# Learned estimates of DFT results for known or invented materials (not simulated directly)

| formula | space group | functional | resistivity ρ at 300 K [micro-ohm cm] |
|---|---|---|---|
| hexagonal CaPdGa | #190 | ML-r2SCAN meta-GGA | 47 |